Machine-learning estimates, not calculations

a film of La10Si8O3(10-10) on WSi2(001) was studied in surrogate r2SCAN+rVV10, where its work of separation equals 2.41 J/m².
Within surrogate r2SCAN+rVV10, I4/mmm Ba2ZnN2(101) on P42/mnm ZnF2(110) is found to have a work of separation of 0.69 J/m².
Within surrogate r2SCAN+rVV10, a film of LaRhO3(001) on cubic GaN(110) is found to have a work of separation of 2.2 J/m².
Ce(111) bonded to O-terminated PtCoO2(01−11) (delafossite structure) was studied in surrogate r2SCAN+rVV10 (remark: this method has passed no lab check, and failed one on pairs that react), where its work of separation equals 4.1 J/m².